A fitted model's guesses for materials that may not exist (not calculations).

Crystal & Functional & Remark & Electron barrier [eV] \\
\hline
tantalum phosphide (001) on top of beryllium oxide (11-20) & ML-r2SCAN+rVV10 with HSE06 band edges & this method failed a lab check & 4.65 \\
Pm-3m ScAl3(111) on F-43m AlP(111)A & ML-r2SCAN+rVV10 with HSE06 band edges & this method failed a lab check & 0.72 \\
zirconium monotelluride (10-10) on top of strontium sulfide (100) & ML-r2SCAN+rVV10 with HSE06 band edges & this method failed a lab check & 2.59 \\
chromium dioxide (100) on top of potassium telluride (110), coincidence cell 2 & ML-r2SCAN+rVV10 with HSE06 band edges & this method failed a lab check & 2.15 \\
magnesium(10-11) on top of yttrium pyrogermanate (001) & ML-r2SCAN+rVV10 with HSE06 band edges & this method failed a lab check & 0.59 \\
Pd13Te3(110) on top of silver gallium selenide (110) & ML-r2SCAN+rVV10 with HSE06 band edges & this method failed a lab check & 0.39 \\
I4/mmm MoSi2(001) on P63/mmc YSF(10-10) & ML-r2SCAN+rVV10 with HSE06 band edges & this method failed a lab check & 0.71 \\
Pt2Te3(0001) on top of calcium oxide (100) & ML-r2SCAN+rVV10 with HSE06 band edges & this method failed a lab check & 4.13 \\